amorphous 65.8GeO$_{2}$–28.9Al$_{2}$O$_{3}$–5.4Sc$_{2}$O$_{3}$ (mol%)
functional: ML-HSE
remark: a learned potential made the glass
estimated E$_{g}$ including tail states: 4.8 eV

amorphous Ge17Si6Te59S18
functional: ML-HSE
remark: a learned potential made the glass
estimated E$_{g}$ excluding tail states: 1.5 eV

a-Sb$_{28}$Si$_{17}$Se$_{55}$
functional: ML-r2SCAN+D3
remark: a learned potential made the glass
estimated E$_{g}$ excluding tail states: 1.7 eV

amorphous Ta51Y32Si17 oxide
functional: ML-r²SCAN
remark: a learned potential made the glass
estimated E$_{g}$ including tail states: 3.9 eV

amorphous S76La24 oxynitride with 37% N
functional: ML-HSE
remark: a learned potential made the glass
estimated E$_{g}$ including tail states: 4.1 eV

amorphous 90.6SiO$_{2}$–4.2Sc$_{2}$O$_{3}$–5.2TiO$_{2}$ (mol%)
functional: ML-HSE
remark: a learned potential made the glass
estimated E$_{g}$ including tail states: 5.3 eV

a-As$_{23}$Si$_{21}$Ge$_{15}$S$_{41}$
functional: ML-r2SCAN+D3
remark: a learned potential made the glass
estimated E$_{g}$ excluding tail states: 1.9 eV

a-Ge$_{31}$Sb$_{7}$Se$_{62}$
functional: ML-HSE
remark: a learned potential made the glass
estimated E$_{g}$ excluding tail states: 2.1 eV

a-Si$_{0.64}$Al$_{0.26}$Y$_{0.06}$Ti$_{0.04}$O$_{1.361}$N$_{0.319}$
functional: ML-HSE
remark: a learned potential made the glass
estimated E$_{g}$ including tail states: 4.0 eV

amorphous La74Ta26 oxynitride with 17% N
functional: ML-HSE
remark: a learned potential made the glass
estimated E$_{g}$ including tail states: 4.0 eV

amorphous 73.4SiO$_{2}$–18.3Y$_{2}$O$_{3}$–8.3TiO$_{2}$ (mol%)
functional: ML-HSE
remark: a learned potential made the glass
estimated E$_{g}$ including tail states: 4.9 eV

a-S$_{26}$Te$_{74}$
functional: ML-r2SCAN+D3
remark: a learned potential made the glass
estimated E$_{g}$ excluding tail states: 0.9 eV

amorphous Ge26Ga11Te56Se7
functional: ML-r2SCAN+D3
remark: a learned potential made the glass
estimated E$_{g}$ excluding tail states: 1.0 eV

amorphous 56.1SiO$_{2}$–23Ta$_{2}$O$_{5}$–14.4Sc$_{2}$O$_{3}$–6.5La$_{2}$O$_{3}$ (mol%)
functional: ML-HSE
remark: a learned potential made the glass
estimated E$_{g}$ including tail states: 5.2 eV

amorphous 77.3SiO$_{2}$–16.6La$_{2}$O$_{3}$–6.1Y$_{2}$O$_{3}$ (mol%)
functional: ML-HSE
remark: a learned potential made the glass
estimated E$_{g}$ including tail states: 5.8 eV

amorphous 78.6Al$_{2}$O$_{3}$–15.5Ta$_{2}$O$_{5}$–5.8TiO$_{2}$ (mol%)
functional: ML-HSE
remark: a learned potential made the glass
estimated E$_{g}$ including tail states: 4.9 eV

a-As$_{19}$S$_{38}$Se$_{43}$
functional: ML-HSE
remark: a learned potential made the glass
estimated E$_{g}$ excluding tail states: 2.4 eV

amorphous 77.3SiO$_{2}$–13.6Al$_{2}$O$_{3}$–9.1TiO$_{2}$ (mol%)
functional: ML-r²SCAN
remark: a learned potential made the glass
estimated E$_{g}$ including tail states: 3.3 eV

amorphous Si88Ti7Ta5 oxynitride with 6% N
functional: ML-r²SCAN
remark: a learned potential made the glass
estimated E$_{g}$ including tail states: 2.9 eV

amorphous Sb oxynitride with 36% N
functional: ML-r²SCAN
remark: a learned potential made the glass
estimated E$_{g}$ including tail states: 1.9 eV

amorphous Al49Ta29As22 oxide
functional: ML-r²SCAN
remark: a learned potential made the glass
estimated E$_{g}$ including tail states: 3.7 eV

a-Ge$_{42}$Si$_{10}$Se$_{48}$
functional: ML-HSE
remark: a learned potential made the glass
estimated E$_{g}$ excluding tail states: 1.9 eV

a-As$_{10}$Sb$_{14}$Se$_{76}$
functional: ML-r2SCAN+D3
remark: a learned potential made the glass
estimated E$_{g}$ excluding tail states: 1.3 eV

a-Si$_{17}$Sb$_{83}$
functional: ML-HSE
remark: a learned potential made the glass
estimated E$_{g}$ excluding tail states: 1.3 eV